Surrogate-model predictions

Calculations on phosphorus on the oxygen site paired with calcium on the hafnium site (PO–CaHf) in baddeleyite-type HfO2 with surrogate hybrid DFT (HSE06) yield a binding energy Eb (positive = bound) for neutral pair from neutral constituents of 4.13 eV.

Calculations on Si on N's site next to Ta on Si's site in β-Si3N4 in P63/m with surrogate hybrid DFT (HSE06) yield a binding energy Eb (positive = bound) for EF at midgap of 0.7 eV.

Calculations on tin on the aluminum site paired with fluorine on the oxygen site (SnAl–FO) in α-Al2O3 with surrogate hybrid DFT (HSE06) yield a binding energy Eb (positive = bound) for F_O^+1 + Sn_Al^+1 -> (F_O-Sn_Al)^+2 of -0.59 eV.

With ML-predicted hybrid DFT (HSE06), we obtain for Sn on Si's site next to interstitial Cu in 4H-SiC in P63mc a binding energy Eb (positive = bound) for neutral pair from neutral constituents of 0.12 eV.

Calculations on the hydrogen interstitial paired with an oxygen monovacancy (H_i–V_O) in alpha-quartz SiO2 with surrogate hybrid DFT (HSE06) yield a binding energy Eb (positive = bound) for EF at the VBM of -1.32 eV.

Calculations on indium on the molybdenum site paired with aluminum on the molybdenum site (InMo–AlMo) in 2H-MoS2 in P63/mmc with surrogate hybrid DFT (HSE06) yield a binding energy Eb (positive = bound) for Al_Mo^-2 + In_Mo^-2 -> (Al_Mo-In_Mo)^-4 of -1.19 eV.

With ML-predicted hybrid DFT (HSE06), we obtain for phosphorus on the oxygen site paired with iron on the gallium site (PO–FeGa) in β-Ga2O3 a binding energy Eb (positive = bound) for Fe_Ga^+1 + P_O^+5 -> (Fe_Ga-P_O)^+6 of 0.23 eV.

Calculations on Al on Ge's site next to Zn on Ge's site in diamond-cubic Ge in Fd-3m with ML-estimated hybrid DFT (HSE06) yield a binding energy Eb (positive = bound) for neutral pair from neutral constituents of -0.13 eV.

Calculations on an oxygen monovacancy paired with zinc on the yttrium site (VO–ZnY) in C-type Y2O3 with surrogate hybrid DFT (HSE06) yield a binding energy Eb (positive = bound) for Zn_Y^-1 + V_O^+1 -> (Zn_Y-V_O)^0 of 1.02 eV.

With estimated hybrid DFT (HSE06), we obtain for S on O's site next to interstitial H in Si2N2O in Cmc21 a binding energy Eb (positive = bound) for S_O^0 + H_i^+1 -> (S_O-H_i)^+1 of 0.47 eV.

Calculations on the manganese interstitial paired with the cobalt interstitial (Mn_i–Co_i) in diamond cubic Si with ML-predicted hybrid DFT (HSE06) yield a binding energy Eb (positive = bound) for Co_i^0 + Mn_i^0 -> (Co_i-Mn_i)^0 of 0.75 eV.

With ML-predicted hybrid DFT (HSE06), we obtain for the copper interstitial paired with the copper interstitial (Cu_i–Cu_i) in hexagonal GaN a binding energy Eb (positive = bound) for EF at midgap of -0.04 eV.